Machine-learning estimates, not calculations

| Compound | Theory | Remark | Interface separation energy [J m-2] |
|---|---|---|---|
| film of Pd(100) on Hf₅Ge₃(101̄0) | ML-predicted r2SCAN+rVV10 | - | 5.47 |
| film of PrH₂(110) on Ta₃B₂(110) | ML-predicted r2SCAN+rVV10 | - | 2.61 |
| film of Ni₃Si(111) on CaMg₂Bi₂(0001) | ML-predicted r2SCAN+rVV10 | this method failed a lab check: work of separation | 1.87 |
| film of YZn(100) on NiSb(101̄1) | ML-predicted r2SCAN+rVV10 | - | 3.17 |